Note: every value here is a machine-learned estimate of the named method's result; none was calculated or measured. Some random noise has been added.

The ML-estimated r2SCAN functional places the film-substrate work of separation (including relaxation, with the impurity remaining on the surface where it is more stable) for TiN(001) deposited over 0.17 ML of Mg on monazite-type LaPO4(010) (remark: not checked against measurements) at about 0.6 J/m².
Here the neutral-state binding energy for anatase TiO2 containing one C atom in place of a host O atom and the Bi_O substitutional defect as nearest neighbours is given by ML-estimated HSE06 as 2.4 eV.
The ML-estimated r2SCAN+rVV10 result for the relaxed separation work (lower of the values for leaving the impurity on the film or on the substrate) of Sn(100) on C40-type TaSi2(10-11) with Mg at 1.08 monolayer coverage between them (remark: this method has passed no lab check, and failed one on pairs that react) is 1.7 J/m².
Based on ML-estimated HSE06, the neutral complex binding energy for a defect pair in SiGe, ordered as zinc blende (the real alloy is random) with the Cr_Si substitutional defect next to interstitial H is estimated at 2.12 eV.
For Au at an interstitial site at an interface site in the Zr2Ag/Si(001) stack (remark: an idealized interface), we find the ML-estimated r2SCAN dopant segregation energy (best interface site relative to the semiconductor interior, negative if the interface is preferred) to be -3.8 eV.
ML-estimated HSE06 puts the binding energy (energy released when two neutral defects form a neutral pair) for the V_Hf defect with Ag substituting for Hf as its nearest neighbour in polar orthorhombic HfO2 at 0.7 eV.
[ML-estimated HSE06] The neutral binding energy (referenced to the two isolated neutral defects, positive if pairing is favoured) for the nearest-neighbour pair of interstitial Ti and a single Ta interstitial in BN (F-43m) is about 3.7 eV.
The ML-estimated r2SCAN value of the impurity-modified work of separation for Pd(001) bonded to lithiophosphate-type Li3PO4(010) with Mn at an areal density of 11.4 nm^-2 in between (remark: not checked against measurements) is 0.9 J/m².
